Surrogate-model predictions

According to ML-estimated hybrid DFT (HSE06), a H interstitial adjacent to Mo at the Ga position in wurtzite GaN in No. 186 has a binding energy E_b (> 0 is attractive) for Fermi energy at the valence band edge of -1.26 eV.